Within ML-r2SCAN+rVV10 with HSE06 band edges, rhombohedral Cs2O(0001) on a tetragonal InPS4(100) substrate is found to have a hole barrier from Cs2O into InPS4 of 2.3 eV.

Pmn21 Cu2ZnSiS4(010) on Fm-3m Mg2Ge(110) was studied in ML-r2SCAN+rVV10 with HSE06 band edges, where its hole barrier from Cu2ZnSiS4 into Mg2Ge equals -1.5 eV.

Within ML-r2SCAN+rVV10 with HSE06 band edges, F-43m InAs(110) on P21/m Zn3Mo2O9(001) is found to have a hole barrier from InAs into Zn3Mo2O9 of 2.3 eV.

Within ML-r2SCAN+rVV10 with HSE06 band edges, tetragonal Ba4As2O(001) on an α-Ge3N4(10-10) substrate is found to have a hole barrier from Ba4As2O into Ge3N4 of 1.9 eV.

rhombohedral CdCl2(0001) on a cubic CsF(110) substrate was studied in ML-r2SCAN+rVV10 with HSE06 band edges, where its hole barrier from CdCl2 into CsF equals -1.9 eV.

tetragonal TeO2(100) on a rock-salt LiI(100) substrate was studied in ML-r2SCAN+rVV10 with HSE06 band edges, where its hole barrier from TeO2 into LiI equals -1.5 eV.

hexagonal WSe2(0001) on a cubic Dy2O3(110) substrate was studied in ML-r2SCAN+rVV10 with HSE06 band edges (remark: 4f levels left out), where its hole barrier from WSe2 into Dy2O3 equals 1.0 eV.

rhombohedral NaScO2(0001) on an orthorhombic V2MoO8(010) substrate was studied in ML-r2SCAN+rVV10 with HSE06 band edges, where its hole barrier from NaScO2 into V2MoO8 equals 0.9 eV.